Crystal, Space group, Case, Functional, Formation energy E_f [eV]
CaS, "Fm3̄m, No. 225", "neutral Ca monovacancy (V_Ca), Ca-rich", ML-r2SCAN, 7.94
Bi2MgHfO6, Pnma, "neutral O vacancy, O-rich", ML-r2SCAN+U, 4.23
AlCaO₄Y, "R3m, No. 160", "neutral O monovacancy (V_O), O-rich", ML-r2SCAN, 6.56
Sc3InSi, Pmma, "neutral In vacancy, In-rich", ML-r2SCAN, 2.62
Ag4Ir4O13, F-43m, "neutral O vacancy, O-rich", ML-r2SCAN, 0.45
Ag₂HgSe₄Si, "Pmn2₁, No. 31", "neutral Ag monovacancy (V_Ag), Ag-rich", ML-r2SCAN, 0.39
Cd₂Cu₄GaPd₆Ti₄, "R3̄m, No. 166", "neutral Pd monovacancy (V_Pd), Pd-rich", ML-r2SCAN, 1.46
Mg₄NiPt₂, "R3̄m, No. 166", "neutral Mg monovacancy (V_Mg), Mg-rich", ML-r2SCAN, 1.80